Surrogate-model predictions for possibly hypothetical materials (not simulated directly)

[ML-r2SCAN+U+rVV10] CrAgKCl6 (space group C2, No. 5): formation energy = -1.25 eV per atom
[ML-r2SCAN+rVV10] AlSrLi3O4(011) surface (space group P-1, No. 2): specific surface energy = 1.13 J/m2
[ML-r2SCAN+D4] As (arsenic) (space group C2/m, No. 12), (20-1)-oriented surface: specific surface energy = 0.14 J/m2
[ML-HSE06+D3] SnPbS2 (space group R-3m, No. 166): predicted E_gap = 0.18 eV
[ML-HSE06 on a learned potential's paths] alumotantite (aluminium tantalate), Al vacancy hopping, ion charge: 3, path: the easiest: activation energy for migration = 1.82 eV
[ML-r²SCAN] FeZn14Mn3Pr3Ba (space group P63/mmc, No. 194): formation energy = -0.21 eV per atom
[ML-r²SCAN] BaLi2F4 (space group Pnma, No. 62): electron effective mass = 0.89 m_e
[ML-r²SCAN] TiHfAlN (space group P-3m1), (10-12) surface: work function = 3.67 eV
[ML-r²SCAN] Ca5Sr6Y (space group Immm, No. 71): ωp = 2.08 eV
[ML-r²SCAN] Zn in Ru at 850 K: intergranular segregation free energy = -0.46 eV
[ML-r2SCAN+rVV10] non-crystalline yttrium silicon boron oxynitride (Si/(Y+Si+B) = 0.37, B/(Y+Si+B) = 0.13, N/(N+O) = 0.51) (remark: a learned potential made the glass): density ρ = 4.15 g/cm^3
[ML-r²SCAN] ordered Hf2CuAs0.5P0.5 (space group Pm, No. 6), V_Cu[0] defect, copper-rich environment: E_f = 1.29 eV
[ML-r²SCAN] PtZnBa3O6 (space group R-3c, No. 167) (remark: without LO-TO splitting): highest Γ-point phonon frequency = 603 cm^-1
[ML-HSE06 + spin-orbit coupling] interface of In0.625Al0.375As0.75P0.25 with AlxGa1−xAs (x = 0.1875), coherently strained to (001)-oriented InP (remark: this method failed a lab check): conduction band lineup (Al0.1875Ga0.8125As measured from In0.625Al0.375As0.75P0.25) = -0.08 eV
[ML-r2SCAN with HSE06 band edges] Ti3Pd5/4H-SiC(0001) Schottky contact (remark: this method failed a lab check): n-type Schottky barrier height = 1.42 eV
[ML-r2SCAN+rVV10] ReB2(11−20)–Rh(001) interface (remark: this method failed a lab check): work of separation W_sep = 5.65 J/m2
[ML-r²SCAN] Ir7Mg12Ca3Ba2 (space group P42/mnm, No. 136): incompressibility = 61 GPa
[ML-r2SCAN+rVV10] 1L WS2 contacted by Os(0001): unrelaxed work of adhesion = 1.35 J/m2
[ML-r²SCAN] ZnRuHf2 (space group P4/mmm, No. 123): ωp = 3.21 eV
[ML-r²SCAN] YPd2Bi (space group Fm-3m), (110) surface: work function = 3.65 eV
[ML-r²SCAN] SrNi2Ga5 (space group Immm): ωp = 4.94 eV
[ML-r2SCAN with HSE06 band edges] CdSiAs2 (cadmium silicon arsenide) (space group I-42d, No. 122), B_Cd defect, in the growth environment that most promotes this defect (remark: further charges may be stable): defect formation energy at mid-gap = 1.91 eV
[ML-HSE] Ni3Hf4P8 (space group P-4m2, No. 115): predicted E_gap = 0.00 eV
[ML-r2SCAN+rVV10] ordered Rb0.5Li0.5CeSe2 (space group Cmcm, No. 63) (remark: without LO-TO splitting): highest Γ-point phonon frequency = 346 cm^-1